Output of a DFT surrogate for real and hypothetical materials.

- ZrZnBi2O6 (No. 164), (01-12) surface: ML-r²SCAN+rVV10 valence band maximum below the vacuum level 5.34 eV
- Y3AsON4 (R3m), (11-20) surface: ML-r2SCAN valence band maximum below the vacuum level 3.56 eV
- Ta6Ba3Ge4O26 (No. 189), (10-10) surface: ML-r2SCAN valence band maximum below the vacuum level 6.63 eV
- Sr2TeF2 (No. 139), (103) surface: ML-r²SCAN+rVV10 valence band maximum below the vacuum level 3.57 eV
- Mg4Te3S (R3m), (11-20) surface: ML-r²SCAN+rVV10 valence band maximum below the vacuum level 6.00 eV
- C4H4B2N20 (No. 2), (111) surface: ML-r2SCAN valence band maximum below the vacuum level 6.62 eV
- Al2LaN3 (No. 36), (010) surface: ML-r2SCAN valence band maximum below the vacuum level 3.62 eV
- BeGeN2 (No. 26), (010) surface: ML-r²SCAN+rVV10 valence band maximum below the vacuum level 6.42 eV
- TiThO4 (No. 88), (001) surface: ML-r2SCAN valence band maximum below the vacuum level 7.06 eV
- GaTe (P63/m), (13-40) surface: ML-r2SCAN valence band maximum below the vacuum level 5.22 eV
- ScGdLi2S4 (No. 4), (100) surface: ML-r2SCAN valence band maximum below the vacuum level 5.82 eV
- AlLuO3 (No. 185), (11-20) surface: ML-r²SCAN+D4 valence band maximum below the vacuum level 6.03 eV
- CaTiTeO6 (P312), (0001) surface: ML-r2SCAN valence band maximum below the vacuum level 5.73 eV
- Ca2Ag3SbO6 (No. 167), (11-23) surface: ML-r2SCAN valence band maximum below the vacuum level 4.84 eV
- PtIn2S3 (No. 11), (10-1) surface: ML-r²SCAN+rVV10 valence band maximum below the vacuum level 5.35 eV
- Ga2MnSe4 (No. 164), (0001) surface: ML-r²SCAN+rVV10 valence band maximum below the vacuum level 4.61 eV